Estimated by a model fitted to DFT

1. silver (111)/ruthenium diboride (210): ML-r2SCAN+rVV10 (remark: this method has passed no lab check, and failed one on pairs that react) work of separation W_sep 2.45 J/m²
2. P6/mmm tantalum diboride (10-11) deposited on I4/mmm Sr₄P₂O (101): ML-r2SCAN+rVV10 (remark: this method failed a lab check: work of separation) work of separation W_sep 1.26 J/m²
3. cadmium (0001)/titanium monosilicide (210): ML-r2SCAN+rVV10 (remark: this method has passed no lab check, and failed one on pairs that react) work of separation W_sep 1.39 J/m²
4. P312 SrGeTeO₆ (11-20) deposited on P6₃mc beryllium oxide (10-10): ML-r2SCAN+rVV10 work of separation W_sep 1.11 J/m²
5. P4₂/mnm ruthenium dioxide (100) deposited on Pnma gadolinium scandate (100): ML-r2SCAN+rVV10 (remark: this method failed a lab check: work of separation) work of separation W_sep 2.35 J/m²
6. Pnma Pt₂Ge₃ (100) deposited on Fm-3m thorium monophosphide (100): ML-r2SCAN+rVV10 work of separation W_sep 2.13 J/m²
7. Fd-3m YRh₂ (110) deposited on P6₃/mmc Ta₃AlC₂ (0001): ML-r2SCAN+rVV10 work of separation W_sep 4.76 J/m²
8. P-3m1 magnesium iodide (0001) deposited on R-3c gallium oxide (0001): ML-r2SCAN+rVV10 work of separation W_sep 0.3 J/m²
9. I4/mmm titanium hydride (101) deposited on P-3m1 CaCd₂P₂ (10-11): ML-r2SCAN+rVV10 (remark: this method failed a lab check: work of separation) work of separation W_sep 0.86 J/m²
10. zirconium (0001)/calcium zirconate (001): ML-r2SCAN+rVV10 (remark: this method failed a lab check: a work of adhesion's change between two substrates) work of separation W_sep 2.19 J/m²
11. Fm-3m terbium arsenide (100) deposited on Fm-3m germanium telluride (110): ML-r2SCAN+rVV10 (remark: this method failed a lab check: work of separation) work of separation W_sep 0.7 J/m²
12. Fm-3m gold (100) deposited on R-3 Ba₂BiSbO₆ (11-20): ML-r2SCAN+rVV10 (remark: this method failed a lab check: work of separation) work of separation W_sep 0.82 J/m²
13. Pm-3m Ni₃Ge (110) deposited on P4/mbm Hf₃Si₂ (110): ML-r2SCAN+rVV10 work of separation W_sep 5.52 J/m²
14. Pm-3n Nb3Sn(100) on P6/mmm NdGa2(0001): ML-r2SCAN+rVV10 work of separation W_sep 3.06 J/m²
15. P63/mmc Nb2GaC(0001) on P63/mmc Hf3Al3C5(0001): ML-r2SCAN+rVV10 work of separation W_sep 3.44 J/m²
16. P-3m1 silicon ditelluride (0001) deposited on P6₃/mmc chromium aluminum carbide (0001): ML-r2SCAN+rVV10 work of separation W_sep 2.99 J/m²